Machine-learning estimates, not calculations

Formula & Theory & Remark & Result \\
\hline
tetragonal CoSn$_{2}$ (110) on a cubic ZrB$_{12}$ (111) substrate & ML-predicted r2SCAN+rVV10 & - & separation work 2.88 J/m2 \\
D019 Ti$_{3}$Al (20-21) on a tetragonal Mo$_{2}$B (101) substrate & ML-predicted r2SCAN+rVV10 & - & separation work 4.85 J/m2 \\
Pbcn Rh2O3(001) on Fd-3m Gd2Ti2O7(110) & ML-predicted r2SCAN+rVV10 & - & separation work 1.51 J/m2 \\
face-centered cubic Au (100) on a hexagonal LaSeF (10-14) substrate & ML-predicted r2SCAN+rVV10 & this method failed a lab check: work of separation & separation work 1.05 J/m2 \\
orthorhombic perovskite BaTiO$_{3}$ (010) on an orthorhombic Sb$_{2}$Se$_{3}$ (101) substrate & ML-predicted r2SCAN+rVV10 & - & separation work 0.52 J/m2 \\
cubic MgAg (110) on a hexagonal Pm (0001) substrate & ML-predicted r2SCAN+rVV10 & - & separation work 2.02 J/m2 \\
tetragonal ZnGa$_{2}$S$_{4}$ (100) on a hexagonal GaN (11-20) substrate & ML-predicted r2SCAN+rVV10 & - & separation work 0.76 J/m2 \\
hexagonal TaSi$_{2}$ (0001) on a cubic Li$_{2}$Te (111) substrate & ML-predicted r2SCAN+rVV10 & this method failed a lab check: work of separation & separation work 1.27 J/m2 \\
MgCu2-type YPt$_{2}$ (110) on a cubic Ca (110) substrate & ML-predicted r2SCAN+rVV10 & - & separation work 2.68 J/m2 \\
Pm-3m NbRh3(110) on R-3 Y6WO12(01-12) & ML-predicted r2SCAN+rVV10 & this method failed a lab check: work of separation & separation work 2.25 J/m2 \\
TiSi$_{2}$ (021) (Cmcm) on a B2 TmTl (110) substrate & ML-predicted r2SCAN+rVV10 & - & separation work 2.26 J/m2 \\
hexagonal CaAgAs (10-10) on a cubic CaSe (100) substrate & ML-predicted r2SCAN+rVV10 & - & separation work 0.86 J/m2 \\
cubic TiIr$_{3}$ (100) on a hexagonal GdInO$_{3}$ (10-10) substrate & ML-predicted r2SCAN+rVV10 & this method failed a lab check: work of separation & separation work 2.68 J/m2 \\
P-6m2 WC(10-10) on Pa-3 RuS2(100) & ML-predicted r2SCAN+rVV10 & this method failed a lab check: work of separation & separation work 2.35 J/m2 \\
Pt (001) bonded to Mo-terminated Mo$_{3}$Si (110) (A15 structure) & ML-predicted r2SCAN+rVV10 & this method has passed no lab check, and failed one on pairs that react & ideal work of separation (W$_{sep}$) 5.58 J/m2 \\
rhombohedral Ba$_{2}$NF (0001) on a SnSe (100) (Pnma) substrate & ML-predicted r2SCAN+rVV10 & - & separation work 0.45 J/m2 \\
face-centered cubic Ac (100) on a tetragonal FeNi (001) substrate & ML-predicted r2SCAN+rVV10 & - & separation work 2.38 J/m2 \\
β-Co (100) on a delafossite PtCoO$_{2}$ (11-20) substrate & ML-predicted r2SCAN+rVV10 & - & separation work 2.84 J/m2 \\
cubic GaSb (111)B on a hexagonal CdSe (0001)A substrate & ML-predicted r2SCAN+rVV10 & - & separation work 1.39 J/m2 \\
Fm-3m ThSe(100) on R-3m Sr2NI(0001) & ML-predicted r2SCAN+rVV10 & this method failed a lab check: work of separation & separation work 0.31 J/m2 \\
hexagonal NbN (10-12) on a cubic SnTe (100) substrate & ML-predicted r2SCAN+rVV10 & this method failed a lab check: work of separation & separation work 2.45 J/m2 \\
L12-ordered CuAu$_{3}$ (100) on a tetragonal Sr$_{2}$TiO$_{4}$ (001) substrate & ML-predicted r2SCAN+rVV10 & this method failed a lab check: work of separation & separation work 1.02 J/m2 \\
cubic TiRu (110) on a cubic Mg$_{3}$P$_{2}$ (110) substrate & ML-predicted r2SCAN+rVV10 & this method failed a lab check: work of separation & separation work 2.74 J/m2 \\
Chevrel-phase Mo$_{3}$Te$_{4}$ (01-12) on a cubic ZrO$_{2}$ (110) substrate & ML-predicted r2SCAN+rVV10 & this method failed a lab check: work of separation & separation work 0.64 J/m2 \\
hexagonal AuSn (10-10) on an orthorhombic Cu$_{3}$Sn (001) substrate & ML-predicted r2SCAN+rVV10 & - & separation work 1.87 J/m2 \\
R-3m CuGaO2(01-12) on Pca21 PtGeSe(100) & ML-predicted r2SCAN+rVV10 & - & separation work 1.09 J/m2 \\
rhombohedral Bi (0001) on a cubic GaP (100) substrate & ML-predicted r2SCAN+rVV10 & this method failed a lab check: work of separation & separation work 0.48 J/m2 \\
Cmcm TiSi2(021) on Fm-3m Cu(111) & ML-predicted r2SCAN+rVV10 & - & separation work 2.88 J/m2 \\
cubic Laves phase LuIr$_{2}$ (111) on a cubic Laves phase NdMg$_{2}$ (111) substrate & ML-predicted r2SCAN+rVV10 & - & separation work 3.67 J/m2 \\
cubic PbF$_{2}$ (111) on a rock-salt NiO (100) substrate & ML-predicted r2SCAN+rVV10 & - & separation work 0.77 J/m2 \\
cubic GaP (100) on a tetragonal BaWO$_{4}$ (001) substrate & ML-predicted r2SCAN+rVV10 & - & separation work 0.77 J/m2 \\
1T-PtTe$_{2}$ (0001) on a zircon-type CaCrO$_{4}$ (101) substrate & ML-predicted r2SCAN+rVV10 & this method failed a lab check: work of separation & separation work 0.32 J/m2 \\